Estimated by a model fitted to DFT

Within surrogate r2SCAN+rVV10, the B2 TmTl(111)/hexagonal cadmium selenide (0001)A interface (remark: this method failed a lab check: work of separation) is found to have a work of separation of 1.78 J/m².